Estimated by a model fitted to DFT

According to estimated r2SCAN+rVV10, YGa$_{2}$(11$\bar{2}$0) (P6/mmm) on La$_{2}$O$_{3}$(01$\bar{1}$1) (P$\bar{3}$m1) (remark: this method failed a lab check: work of separation) has a work of separation per unit area of 1.43 J/m².

According to estimated r2SCAN+rVV10, ZrRh$_{3}$(111) (Pm$\bar{3}$m) on LaRh$_{2}$(111) (Fd$\bar{3}$m) has a work of separation per unit area of 3.69 J/m².

According to estimated r2SCAN+rVV10, YAg(100) (Pm$\bar{3}$m) on MgCl$_{2}$(0001) (P$\bar{3}$m1) (remark: this method failed a lab check: work of separation) has a work of separation per unit area of 0.33 J/m².

According to estimated r2SCAN+rVV10, Ag(100) (Fm$\bar{3}$m) on ScAuSn(100) (F$\bar{4}$3m) (remark: this method failed a lab check: work of separation) has a work of separation per unit area of 1.92 J/m².

At the estimated r2SCAN+rVV10 level, Zr$_{2}$Si(101) (I4/mcm) on Hf$_{3}$AlN(001) (Cmcm) shows a work of separation per unit area of 2.94 J/m².

At the estimated r2SCAN+rVV10 level, B-type pentoxide-type Ta$_{2}$O$_{5}$(100) with a Sr(001) overlayer (remark: this method failed a lab check: a work of adhesion's change between two substrates) shows an interface separation energy of 1.28 J/m².

According to estimated r2SCAN+rVV10, NdPt$_{2}$(110) (Fd$\bar{3}$m) on LaAlO$_{3}$(11$\bar{2}$0) (R$\bar{3}$c) (remark: this method failed a lab check: work of separation) has a work of separation per unit area of 2.14 J/m².

According to estimated r2SCAN+rVV10, TmIn$_{3}$(100) (Pm$\bar{3}$m) on BAs(110) (F$\bar{4}$3m) (remark: this method failed a lab check: work of separation) has a work of separation per unit area of 1.64 J/m².

At the estimated r2SCAN+rVV10 level, Cu$_{3}$Sn(100) (Pmmn) on PdSi(011) (Pnma) shows a work of separation per unit area of 2.24 J/m².

According to estimated r2SCAN+rVV10, ZnSe$_{2}$(100) (Pa$\bar{3}$) on Bi$_{2}$OS$_{2}$(001) (P4/nmm) has a work of separation per unit area of 0.33 J/m².

At the estimated r2SCAN+rVV10 level, Pmmn Cu3Sn(001) on I4/mmm Ba2ZnN2(001) (remark: this method failed a lab check: work of separation) shows a work of separation per unit area of 1.27 J/m².

At the estimated r2SCAN+rVV10 level, CoSn(10$\bar{1}$0) (P6/mmm) on Nb(110) (Im$\bar{3}$m) shows a work of separation per unit area of 3.59 J/m².

At the estimated r2SCAN+rVV10 level, Pt$_{3}$Ge(211) (I4/mcm) on Lu(0001) (P6$_{3}$/mmc) shows a work of separation per unit area of 4.99 J/m².

At the estimated r2SCAN+rVV10 level, Zr$_{2}$Ni(101) (I4/mcm) on KLaTe$_{2}$(0001) (R$\bar{3}$m) (remark: this method failed a lab check: work of separation) shows a work of separation per unit area of 0.45 J/m².

At the estimated r2SCAN+rVV10 level, CoPt(101) (P4/mmm) on LaCuO$_{3}$(11$\bar{2}$0) (R$\bar{3}$c) shows a work of separation per unit area of 2.31 J/m².

According to estimated r2SCAN+rVV10, TaSi$_{2}$(0001) (P6$_{4}$22) on Rb$_{2}$Se(111) (Fm$\bar{3}$m) (remark: this method failed a lab check: work of separation) has a work of separation per unit area of 0.47 J/m².